Learned estimates of DFT results.

Calculations on TiS$_2$(0001) [P$\bar{3}$m1] covered by AcH$_2$(110) [Fm$\bar{3}$m] with ML-r2SCAN+rVV10 with HSE06 band edges (remark: this method failed a lab check) yield an E$_c$ − E$_F$ at the interface of 0.22 eV.

With ML-r2SCAN with HSE06 band edges, we obtain for Se-site Te in In$_2$Se$_3$ (indium sesquiselenide) (Pbcn, orthorhombic) (under the most favorable growth conditions for the defect) (remark: further charges may be stable) a formation energy with the Fermi level at midgap of 0.08 eV.

With ML-r2SCAN+rVV10, we obtain for Ti$_5$Fe$_2$Pt$_8$Sb$_2$Si$_3$ (Cm, monoclinic) an estimated bandgap of 0.07 eV.

With ML-r2SCAN meta-GGA, we obtain for W$_4$Ga$_3$ (P6/mmm, hexagonal) an estimated bandgap of 0.00 eV.

With ML-r2SCAN+rVV10 with HSE06 band edges, we obtain for I41md TaAs(101) on Fm-3m LiF(100) (remark: this method failed a lab check) an E$_c$ − E$_F$ at the interface of 5.41 eV.

Calculations on ScRu on AlGaN2(10-10) with ML-r2SCAN with HSE06 band edges (remark: this method failed a lab check) yield an E$_c$ − E$_F$ at the interface of 1.70 eV.

Calculations on HfSi$_6$Bi$_2$Te$_{11}$ (P$\bar{1}$, triclinic) with ML-r2SCAN+rVV10 yield a hole mass of 0.82 m_e.

With ML-r2SCAN meta-GGA, we obtain for a neutral O vacancy in AgMg2CoO4 (I-42m) (O-rich) a formation energy E$_f$ of 3.30 eV.

With ML-r2SCAN meta-GGA, we obtain for CsB$_{21}$As$_3$ (Pmma, orthorhombic) a bulk modulus K of 97 GPa.

With ML-HSE06 hybrid DFT, we obtain for interstitial Ag in Y$_6$Ag$_3$Bi$_5$O$_{20}$ (P2$_1$, monoclinic) (remark: further charges may be stable) a (+/0) defect level above the top of the valence band of 1.45 eV.

With ML-r2SCAN+rVV10, we obtain for a-SiN$_{0.111}$ (2.592 g/cc) (remark: a learned potential made the glass) a Young's modulus of 136 GPa.

With ML-r2SCAN+rVV10, we obtain for a-Sn$_{14.3}$Si$_{12}$Ge$_7$O$_{66.7}$ (remark: a learned potential made the glass) a Young's modulus of 75 GPa.